Neural-network predictions for possibly hypothetical materials (not simulated directly)

At the ML-r2SCANh level, SrTaO2N (Ima2) shows an electronic permittivity of 5.99. At the ML-r²SCAN level, SrBe3SiN4 (I41/a) shows an electronic permittivity of 4.59.